Approximate values from a learned model for known or invented materials (not simulated directly)

[ML-r2SCAN+rVV10 with HSE06 band edges] Fm-3m DyH2(111) on C2/m Sb2AsS2(20-1) (remark: this method failed a lab check; 4f levels left out): electron injection barrier = 0.1 eV
[ML-r2SCAN+rVV10 with HSE06 band edges] V₂B₃ (010) [Cmcm] on BeO (101̄0) [P6₃mc] (remark: this method failed a lab check): electron injection barrier = 4.6 eV
[ML-r2SCAN+rVV10 with HSE06 band edges] PtGe (101) [Pnma] on La₂SiO₅ (010) [P2₁/c] (remark: this method failed a lab check): electron injection barrier = 3.1 eV
[ML-r2SCAN+rVV10 with HSE06 band edges] TiN (100) [Fm3̄m] on TbAsO₄ (100) [I4₁/amd] (remark: this method failed a lab check; 4f levels left out): electron injection barrier = 1.0 eV
[ML-r2SCAN+rVV10 with HSE06 band edges] Fd-3m MgCu2(100) on I-42m Cu2CdGeTe4(001) (remark: this method failed a lab check): electron injection barrier = 0.2 eV
[ML-r2SCAN+rVV10 with HSE06 band edges] Ag (110) [Fm3̄m] on Bi₂MgO₆ (110) [P4₂/mnm] (remark: this method failed a lab check): electron injection barrier = -0.8 eV
[ML-r2SCAN+rVV10 with HSE06 band edges] Mo₂GaC (0001) [P6₃/mmc] on SiO₂ (001) [P4₁2₁2] (remark: this method failed a lab check): electron injection barrier = 3.2 eV
[ML-r2SCAN+rVV10 with HSE06 band edges] RuAl (100) [Pm3̄m] on SbI₃ (011̄2) [R3̄] (remark: this method failed a lab check): electron injection barrier = 0.9 eV
[ML-r2SCAN+rVV10 with HSE06 band edges] TiAl (101) [P4/mmm] on As₂Te₃ (001) [C2/m] (remark: this method failed a lab check): electron injection barrier = 0.1 eV
[ML-r2SCAN+rVV10 with HSE06 band edges] V₃Si (100) [Pm3̄n] on LiF (100) [Fm3̄m] (remark: this method failed a lab check): electron injection barrier = 4.8 eV
[ML-r2SCAN+rVV10 with HSE06 band edges] I4/m Zr5Te4(110) on Cc Cu2GeSe3(010) (remark: this method failed a lab check): electron injection barrier = 0.0 eV
[ML-r2SCAN+rVV10 with HSE06 band edges] Fm-3m Au(111) on P2/c MgWO4(110) (remark: this method failed a lab check): electron injection barrier = 1.1 eV
[ML-r2SCAN+rVV10 with HSE06 band edges] Ba₂Nb₅O₉ (001) [P4/mmm] on ZnV₂O₆ (101̄) [C2/m] (remark: this method failed a lab check): electron injection barrier = 0.5 eV
[ML-r2SCAN+rVV10 with HSE06 band edges] Ag (111) [Fm3̄m] on Nb₂O₅ (100) [C2/c] (remark: this method failed a lab check): electron injection barrier = 0.1 eV
[ML-r2SCAN+rVV10 with HSE06 band edges] Ti₂AlC (0001) [P6₃/mmc] on Bi₂O₂Te (103) [I4/mmm] (remark: this method failed a lab check): electron injection barrier = -0.4 eV
[ML-r2SCAN+rVV10 with HSE06 band edges] Ni₃Sn₄ (001) [C2/m] on RbBr (100) [Fm3̄m] (remark: this method failed a lab check): electron injection barrier = 2.1 eV
[ML-r2SCAN+rVV10 with HSE06 band edges] Ag (100) [Fm3̄m] on GeAsSe (001) [Pnna] (remark: this method failed a lab check): electron injection barrier = 0.6 eV
[ML-r2SCAN+rVV10 with HSE06 band edges] LaMg (100) [Pm3̄m] on InF₃ (101̄4) [R3̄c], coincidence cell 2 (remark: this method failed a lab check): electron injection barrier = -0.1 eV
[ML-r2SCAN+rVV10 with HSE06 band edges] ScSb (100) [Fm3̄m] on NaH (100) [Fm3̄m], coincidence cell 2 (remark: this method failed a lab check): electron injection barrier = 2.0 eV
[ML-r2SCAN+rVV10 with HSE06 band edges] ErMg (100) [Pm3̄m] on BaMg₂P₂ (0001) [P3̄m1] (remark: this method failed a lab check; 4f levels left out): electron injection barrier = 0.1 eV
[ML-r2SCAN+rVV10 with HSE06 band edges] Al (100) [Fm3̄m] on SnO₂ (100) [P4₂/mnm], coincidence cell 3 (remark: this method failed a lab check): electron injection barrier = -0.6 eV
[ML-r2SCAN+rVV10 with HSE06 band edges] Co₂AlSi₂ (0001) [P3̄m1] on Na₂Se (110) [Fm3̄m] (remark: this method failed a lab check): electron injection barrier = 0.7 eV
[ML-r2SCAN+rVV10 with HSE06 band edges] TaS₂ (0001) [P6₃/mmc] on PbBrF (001) [P4/nmm] (remark: this method failed a lab check): electron injection barrier = 1.9 eV
[ML-r2SCAN+rVV10 with HSE06 band edges] Cu (100) [Fm3̄m] on K₂PtS₂ (011) [Immm] (remark: this method failed a lab check): electron injection barrier = 0.6 eV